{"formula": "ScSbO4", "sg": "Pnc2", "xc": "ML-DFT-HSE06", "electronic part of the relative permittivity (ε_el)": 3.92}
{"formula": "Ra2BaO3", "sg": "P-3m1", "xc": "ML-r²SCANh", "electronic part of the relative permittivity (ε_el)": 3.79}
{"formula": "CsKC2Cl6F2", "sg": "P21/c", "xc": "ML-DFT-HSE06", "electronic part of the relative permittivity (ε_el)": 2.36}
{"formula": "CdMgSnF6", "sg": "P312", "xc": "ML-DFT-HSE06", "electronic part of the relative permittivity (ε_el)": 2.54}
{"formula": "Ga2S3", "sg": "Cc", "xc": "ML-r²SCAN and r²SCAN+rVV10", "electronic part of the relative permittivity (ε_el)": 5.50}
{"formula": "C8H12ClN3O", "sg": "P-1", "xc": "ML-HSE06, on the structure from r²SCAN", "electronic part of the relative permittivity (ε_el)": 2.75}
{"formula": "CaY2S4", "sg": "P2/m", "xc": "ML-r²SCAN and HSE06", "electronic part of the relative permittivity (ε_el)": 5.01}
{"formula": "Sr8Be2GeSi5Ga4O28", "sg": "P-4", "xc": "ML-DFT-r2SCAN", "electronic part of the relative permittivity (ε_el)": 2.94}
{"formula": "BaSrCu4Ge2S8", "sg": "I222", "xc": "ML-r²SCAN and r²SCAN+rVV10", "electronic part of the relative permittivity (ε_el)": 6.32}
{"formula": "Ba2Ra2LaTa5O18", "sg": "P21/c", "xc": "ML-DFT-r2SCAN", "electronic dielectric permittivity ε_el (r2SCAN meta-GGA)": 4.30}
{"formula": "AgGa3As2Te2", "sg": "P-4m2", "xc": "ML-HSE06, on the structure from r²SCAN+rVV10", "HSE06 electronic dielectric constant": 10.3}
{"formula": "Sr2CuUO6", "sg": "I4/mmm", "xc": "ML-DFT-HSE06", "electronic part of the relative permittivity (ε_el)": 4.21}
{"formula": "C14H8Br2O2", "sg": "Amm2", "xc": "ML-DFT-HSE06", "electronic part of the relative permittivity (ε_el)": 3.19}
{"formula": "RbK2H3", "sg": "Immm", "xc": "ML-DFT-HSE06", "electronic part of the relative permittivity (ε_el)": 2.54}
{"formula": "NaSrFe4O7", "sg": "I-42m", "xc": "ML-DFT-HSE06", "electronic part of the relative permittivity (ε_el)": 4.41}
{"formula": "Na3LiPaCrO6", "sg": "C2", "xc": "ML-DFT-HSE06", "electronic part of the relative permittivity (ε_el)": 3.40}